Surrogate-model predictions

Within ML-estimated r2SCAN+rVV10, Pm-3m LaPd3(111) on Fm-3m Rh2P(111) is found to have a work of separation of 2.48 J/m^2. the α-Ta(100)/hexagonal Dy(10-10) interface was studied in ML-estimated r2SCAN+rVV10, where its work of separation equals 2.9 J/m^2. Within ML-estimated r2SCAN+rVV10, I4/m Ta4N5(100) on I4/mmm Th2N2Te(101) (remark: this method failed a lab check: work of separation) is found to have a work of separation of 1.94 J/m^2. P4/nmm BaHCl(001) on P4/nmm AcOCl(001) was studied in ML-estimated r2SCAN+rVV10, where its work of separation equals 0.61 J/m^2. Within ML-estimated r2SCAN+rVV10, the orthorhombic TlF<sub>3</sub>(010)/rhombohedral KLuS<sub>2</sub>(10-11) interface is found to have a work of separation of 0.93 J/m^2. Within ML-estimated r2SCAN+rVV10, MoB(110) with a Ce(001) overlayer (remark: this method has passed no lab check, and failed one on pairs that react) is found to have a work of separation of 3.29 J/m^2. Within ML-estimated r2SCAN+rVV10, the hexagonal Ru(10-10)/M-LiTa<sub>3</sub>O<sub>8</sub>(010) interface (remark: this method failed a lab check: work of separation) is found to have a work of separation of 1.8 J/m^2. Within ML-estimated r2SCAN+rVV10, Fd-3m ZrW2(110) on Immm Na2PtO2(001) (remark: this method failed a lab check: work of separation) is found to have a work of separation of 2.06 J/m^2. Fm-3m YB12(110) on Fd-3m HfW2(100) was studied in ML-estimated r2SCAN+rVV10, where its work of separation equals 5.23 J/m^2. Within ML-estimated r2SCAN+rVV10, I4/mcm CuAl2(110) on I4/mmm WSi2(101) is found to have a work of separation of 2.93 J/m^2. Within ML-estimated r2SCAN+rVV10, Pm-3m SrMg(110) on P4132 Nb3Al2C(100) is found to have a work of separation of 2.18 J/m^2. Within ML-estimated r2SCAN+rVV10, the C15 LuIr<sub>2</sub>(111)/cubic MgAu(111) interface is found to have a work of separation of 2.8 J/m^2. Within ML-estimated r2SCAN+rVV10, the trigonal Ti<sub>6</sub>O(0001)/fcc Cu(100) interface is found to have a work of separation of 4.31 J/m^2. the cubic TbHg(111)/fluorite-type DyH<sub>2</sub>(110) interface was studied in ML-estimated r2SCAN+rVV10, where its work of separation equals 1.59 J/m^2. Within ML-estimated r2SCAN+rVV10, the cubic YIr<sub>2</sub>(111)/β-Ta<sub>2</sub>N(0001) interface is found to have a work of separation of 4.72 J/m^2. Immm Rb2PtS2(011) on P63mc CdSe(10-10) was studied in ML-estimated r2SCAN+rVV10, where its work of separation equals 0.39 J/m^2.